Predictions of a model fitted to DFT for materials that may not exist (not simulated directly)

With ML-r²SCAN+rVV10, we obtain for glassy SiAlHfWO$_x$ (Si:Al:Hf:W = 37:34:27:2) (remark: a learned potential made the glass) a formation energy of -3.20 eV/atom.
With ML-r²SCAN, we obtain for K$_4$CdAsP (P2$_1$/m, monoclinic) a bulk modulus of 16.1 GPa.
With ML-r²SCANh, we obtain for InAlS$_3$ (P6$_1$, hexagonal) an electronic permittivity of 4.87.
With ML-r²SCAN with HSE06's shift, we obtain for glassy HfYAlO$_x$ (Hf:Y:Al = 51:27:22) (remark: a learned potential made the glass; this method failed a lab check) an estimated Tauc gap of 5.61 eV.